Surrogate-model predictions

- hexagonal GaN, B on Ga's site next to Hf on Ga's site: ML-estimated HSE06 binding energy associated with B_Ga(0) + Hf_Ga(+1) → B_Ga–Hf_Ga(+1) 0.16 eV
- 4H-SiC (P63mc), N on C's site next to Na on Si's site: surrogate HSE06 binding energy at E_F = the valence band's top 1.03 eV
- theta-Al2O3, C on O's site next to I on O's site: ML-HSE06 charge-conserving binding energy for C_O(+3) + I_O(+1) → C_O–I_O(+4) -0.44 eV
- silicon, Ti on Si's site next to interstitial N: ML-estimated HSE06 pair binding energy (Ti_Si(0) + N_i(+1) → Ti_Si–N_i(+1)) 0.74 eV